To the reader: each result here is what a machine-learned model estimates the named functional would give, not a calculation or measurement. Some random noise has been added.

Within ML-HSE06, the trap binding energy (last interstitial only, all species neutral, positive if trapped) for the defect in germanium made by adding an interstitial Ti atom to a vacancy with one Zn on neighbouring lattice sites comes to about 2.82 eV.
For a system consisting of CrB-type NbB(111) coated with Mo(110), with C at a dose of 6.8e14 cm^-2 at the boundary (remark: this method has passed no lab check, and failed one on pairs that react), the ML-r2SCAN+rVV10 relaxed separation work (lower of the values for leaving the impurity on the film or on the substrate) is 4.6 J/m².
For Mo(110) on NbB(111) (CrB structure) with N impurities at 4.9e14 cm⁻² trapped beneath the film (remark: not checked against measurements), the relaxed separation energy per unit area expected from ML-r2SCAN is about 3.9 J/m2.
For the interface segregation energy (referenced to the dopant inside the semiconductor, negative if the best interface site attracts it) of interstitial Ag at the Ge(110) face beneath a layer of NiSi2 (fluorite type) (remark: an idealized interface), ML-r2SCAN yields -0.7 eV.
ML-r2SCAN | a single Ga atom replacing Si in the interfacial region of Lu (hcp)/Si(110) (remark: an idealized interface) | best-site segregation energy (interface minus semiconductor interior) | -0.7 eV
Applied to the Se-on-Si substitution at the boundary between Si(001) and a film of amorphous Mg0.8Al0.2O1.1 (remark: an idealized interface; a learned potential made the glass), ML-r2SCAN gives the dopant segregation energy (positive if the dopant prefers the semiconductor interior to every interface site) as -1.1 eV.
The ML-HSE06 data give the defect binding energy (pair and separate parts all uncharged, positive means bound) for the 1NN complex of substitutional Se on the O site with the Ni_i defect in BeO (P63mc) as 1.10 eV.
With the ML-r2SCAN+rVV10 functional, the separation energy per unit area (after relaxation, impurity kept on the side that minimizes the energy) for TiAl(101) on X1 oxyorthosilicate-type La2SiO5(-101) with 10.4 atoms/nm² of F trapped beneath the film (remark: this method failed a lab check: a work of adhesion's change between two substrates) works out to 0.6 J/m2.
The neutral-pair binding energy (positive when the pair is more stable than its separate neutral parts) for the Na-on-La substitution next to Pd at a site normally held by La in La2O3, according to ML-HSE06, is about -0.8 eV.
[ML-HSE06] The neutral-pair binding energy (positive when the pair is more stable than its separate neutral parts) for an interstitial Ni atom and Cl occupying one N site in adjacent positions in the cubic BN lattice is about 2.0 eV.
